Every entry in this file is a machine-learned estimate of what the listed functional would return, not a calculated or measured result. Some random noise has been added.

For TiN(001) in contact with TiSi-ended Ti5Si3(0001) (Mn5Si3 structure) across an interface containing a sheet density of 9.1e14 Cl atoms per cm² (remark: not checked against measurements), we find the ML-estimated r2SCAN film-substrate work of separation (including relaxation, with the impurity remaining on the surface where it is more stable) to be 0.97 J/m2.
In the case of the In(101)/rock salt-type HfC(001) boundary decorated with 5.1 S atoms per square nanometre (remark: this method has passed no lab check, and failed one on pairs that react), the work of separation from ML-estimated r2SCAN+rVV10 is 0.64 J/m².
Checked the ML-estimated r2SCAN relaxed work of separation (impurity left on the energetically preferred surface) for an overlayer of Os(0001) on δ-MoN-type MoN(10-10) with O impurities at 7.0e14 cm⁻² at the buried interface (remark: not checked against measurements) and got 0.84 J/m².
Property: work of separation; system: a layer of Ru(0001) on a substrate of Zr-ended ZrB2(0001) (aluminium diboride structure) with C at a coverage of 0.62 ML sandwiched between them (remark: not checked against measurements); ML-estimated r2SCAN value: about 4.9 J/m².
The table lists the ML-estimated r2SCAN+rVV10 relaxed work of adhesion for La(001) in contact with YF3(010) (β-YF3 structure) across an interface containing F at a dose of 1.1e15 cm^-2 (remark: this method failed a lab check: a work of adhesion's change between two substrates) as 1.1 J/m2.
For reference, the ML-estimated r2SCAN impurity-modified work of separation for Ni(001) in contact with TiO2-ended SrTiO3(001) (cubic perovskite structure) across an interface containing S at a coverage of 0.15 ML (remark: not checked against measurements) is 0.4 J/m².
Here the impurity-modified work of separation for the Ag(001)/Ti2N(101) (anti-rutile structure) stack with 5.9e14 atoms/cm² of B between the layers (remark: this method has passed no lab check, and failed one on pairs that react) is given by ML-estimated r2SCAN+rVV10 as about 2.37 J/m².
The predicted film-substrate work of separation (including relaxation, with the impurity remaining on the surface where it is more stable) for an overlayer of Au(111) on TiO2-ended SrTiO3(001) (cubic perovskite structure) with 0.92 ML of Al at the buried interface (remark: this method failed a lab check: a work of adhesion's change between two substrates), using ML-estimated r2SCAN+rVV10, is about 1.50 J/m2.
What does ML-estimated r2SCAN give for the relaxed work of separation of a film of Au(001) on TiN(001) (rock salt structure) with F at an areal density of 7.5 nm^-2 at the interface (remark: not checked against measurements)? 0.20 J/m2.
Question: For the interface between Ni(001) and baddeleyite-type ZrO2(-111) containing 2.3e14 H atoms per square centimetre (remark: this method failed a lab check: a work of adhesion's change between two substrates), what is the work of separation (relaxed, with the impurity staying on whichever surface gives the lower energy) in ML-estimated r2SCAN+rVV10? Answer: 1.6 J/m2.
What does ML-estimated r2SCAN give for the relaxed work of separation (impurity left on the energetically preferred surface) of the Pd(111)/wurtzite-type ZnO(10-10) boundary decorated with 9.9 atoms of Cl per square nanometre (remark: not checked against measurements)? 0.28 J/m².
Entry for Ir(111) bonded to YTaO4(010) (M′-fergusonite structure) with 1.1e15 atoms/cm² of Al in between (remark: not checked against measurements): ML-estimated r2SCAN relaxed work of separation (impurity left on the energetically preferred surface) = 0.84 J/m².
In the ML-estimated r2SCAN description of the Pd(111)/MgAl2O4(001) (spinel structure) stack with 10.0 atoms/nm² of H between the layers (remark: not checked against measurements), the work of separation (relaxed separated slabs minus the joined interface, per unit area, with the impurity on its preferred side) is 0.2 J/m2.
The relaxed separation work that ML-estimated r2SCAN assigns to a layer of Bi(0001) on a substrate of Mo-ended MoB2(0001) (rhombohedral MoB2 structure) with N at an areal density of 12.7 nm^-2 sandwiched between them (remark: not checked against measurements) is 0.0 J/m².
